Machine-learning estimates, not calculations

| Formula | System | Functional | Migration barrier [eV] |
|---|---|---|---|
| α-quartz SiO2 | diffusion of the Te_{O}-V_{O} complex, +1 charge state | ML-estimated hybrid DFT (HSE06) | 4.35 |